These calculated values have been blurred a little, so none is exact.

We report the approximate DFT (r2SCAN) trap level Et − Ev (0/1+) for the N_As-Hᵢ complex in gallium arsenide as about 0.88 eV.
We report the approximate hybrid DFT (HSE06) Eb for neutral pair from neutral constituents (energy cost of separating the pair) for the C_N-Mg_B complex in h-boron nitride (P6₃/mmc, No. 194) as about 1.64 eV.
In this work, the ΔE (substituting for Ge in Ge atomic layer 3, relative to the main interface site) for In substituting for Ge or Si at the interface between Si₀.₅Ge₀.₅ and the Ge(001) substrate (1.55 × 10¹⁴ atoms per square centimeter) (remark: the alloy is an ordered stand-in) at the approximate DFT (r2SCAN) level is -0.02 eV.
Approximate hybrid DFT (HSE06) predicts the Eb for EF at the VBM (energy cost of separating the pair) for the P_Se-Hᵢ complex in 2H-tungsten diselenide (P6₃/mmc, No. 194) to be about 1.36 eV.
Modelling Mo Σ11(113) GB + S_i (site 1) + C_i (site 3) with approximate DFT (r2SCAN), one finds that the segregation energy per defect is about -2.06 eV.
Based on approximate r2SCAN with HSE06 band edges, the ΦBp for a Hf₅Sn₃ contact on Cd₂SeTe(001) (remark: this method failed its lab check) is estimated at about 0.8 eV.
The short answer is that the approximate hybrid DFT (HSE06) trap depth Ec − Et (4+/5+) for C on O's site next to interstitial F in monoclinic HfO2 (P21/c) (remark: C_O–F_i(+5) can rearrange into a lower defect; C_O–F_i(+5) may not be converged; C_O–F_i(+4) can rearrange into a lower defect; C_O–F_i can rearrange into a lower defect) is about 4.61 eV.
Within approximate HSE06 (Ansatz, on a learned potential's structure, coarse mesh), the segregation energy per defect for a Σ9(114) grain boundary in W with B in hole 1 comes to -4.21 eV.
The approximate DFT (r2SCAN) functional places the metastable trap level Et − Ev (3−/2−) for Al on Hf's site next to Ca on Hf's site in monoclinic HfO2 (P21/c) at about 0.86 eV.
In this work, the E(Al site, 2nd AlN atomic layer) − E(main interface site) for substitutional Mg on the Al or Ga site at the AlN/GaN(0001) heterointerface (2.85 × 10¹⁴ atoms per square centimeter) at the approximate DFT (r2SCAN) level is -0.01 eV.
We report the approximate DFT (r2SCAN) lowest energy found at a separation of 3.73 Å relative to the nearest-neighbor pair (charge state 0) for C on N's site next to Ge on Ga's site in wurtzite GaN (P63mc) as 0.36 eV.
Approximate hybrid DFT (HSE06) interfacial segregation energy (Si bulk reference) for Li as an interstitial at the interface of GaP on Si(001) (1.69×10¹⁴ per cm²): 0.05 eV.
